Estimated by a model fitted to DFT

surrogate HSE06 gives vacancy-assisted diffusion of substitutional Zn on Si sites in Si (charge state +2) a migration barrier of 1.28 eV.

ML-predicted r2SCAN gives Ga migration by the interstitial mechanism in WSe2 (space group P63/mmc) (bulk 2H, charge -1) a migration barrier of 1.36 eV.

ML-estimated r2SCAN gives vacancy-assisted diffusion of substitutional As on S sites in ZnS (zinc sulfide) (space group #216) (zinc-blende, charge state -1) a migration barrier of 2.65 eV.

estimated r2SCAN gives interstitial Ti diffusion in GaSb (gallium antimonide) (charge state 0) a migration barrier of 1.12 eV.

surrogate HSE06 predicts that vacancy-assisted diffusion of substitutional O on Te sites in CdTe (cadmium telluride) (charge state 0) has a migration barrier of 1.77 eV.

estimated r2SCAN predicts that Ru migration by the interstitial mechanism in ZrO2 (space group P21/c) (monoclinic, charge +3) has a migration barrier of 3.21 eV.

surrogate HSE06 gives vacancy-assisted diffusion of substitutional S on C sites in SiC (space group #186) (4H, charge state -1) a migration barrier of 3.75 eV.

ML-estimated r2SCAN gives interstitial Ge diffusion in ZrSiO₄ (space group #141) (zircon-type, charge state +4) a migration barrier of 1.01 eV.

ML-predicted r2SCAN predicts that vacancy-assisted diffusion of substitutional Ti on C sites in C (space group #227) (diamond-cubic, charge state -2) has a migration barrier of 7.91 eV.

ML-r2SCAN gives As migration by the vacancy mechanism in HfSiO4 (space group I41/amd) (zircon-type, on O's site, paired with a vacancy of O, charge -1) a migration barrier of 3.92 eV.

surrogate HSE06 predicts that Ca migration by the interstitial mechanism in AlAs (space group F-43m) (zinc-blende, charge +2) has a migration barrier of 1.49 eV.

ML-estimated r2SCAN predicts that Sb migration by the interstitial mechanism in GeO2 (space group P42/mnm) (rutile, charge +5) has a migration barrier of 2.1 eV.